Surrogate-model predictions

Na(110) [Im3̄m] covered by Nb₄AlC₃(0001) [P6₃/mmc] by ML-estimated r2SCAN+rVV10 => ideal work of separation 1.36 J/m2
Sc(0001) on an Y-ended YB₂(112̄1) substrate by ML-estimated r2SCAN+rVV10 (remark: this method has passed no lab check, and failed one on pairs that react) => ideal work of separation 2.07 J/m2
VTc(110) [Pm3̄m] covered by IrGe₄(0001) [P3₁21] by ML-estimated r2SCAN+rVV10 => ideal work of separation 3.78 J/m2
FeAs₂(001) [Pnnm] covered by LuMg(111) [Pm3̄m] by ML-estimated r2SCAN+rVV10 (remark: this method failed a lab check: work of separation) => ideal work of separation 3.65 J/m2
R-3m AgScO2(01-12) on R-3m RbLaSe2(10-14) by ML-estimated r2SCAN+rVV10 => ideal work of separation 0.68 J/m2
PtIn₂(110) [Fm3̄m] covered by V₆C₅(0001) [P3₁12] by ML-estimated r2SCAN+rVV10 => ideal work of separation 2.72 J/m2
Ta₄AlC₃(0001) [P6₃/mmc] covered by TmTl(100) [Pm3̄m] by ML-estimated r2SCAN+rVV10 => ideal work of separation 3.3 J/m2
I4/mmm TaNi2(112) on Fd-3m YIr2(111) by ML-estimated r2SCAN+rVV10 => ideal work of separation 4.7 J/m2
Pm-3m TmIn3(110) on Fm-3m NbN(100) by ML-estimated r2SCAN+rVV10 => ideal work of separation 1.66 J/m2
I4/mmm NbGa3(001) on P42/n Zr3Si(100) by ML-estimated r2SCAN+rVV10 => ideal work of separation 3.35 J/m2
Ti₂AlN(0001) [P6₃/mmc] covered by Zr₂InN(0001) [P6₃/mmc] by ML-estimated r2SCAN+rVV10 => ideal work of separation 4.21 J/m2
AuI(001) [P4₂/ncm] covered by BaSe(100) [Fm3̄m] by ML-estimated r2SCAN+rVV10 => ideal work of separation 0.25 J/m2